Output of a DFT surrogate for materials that may not exist.

ML-r²SCAN+rVV10 run on Zn9Si13Sb6As9 [Pna21], neutral Zn vacancy, Zn-rich finished: defect formation energy = 1.45 eV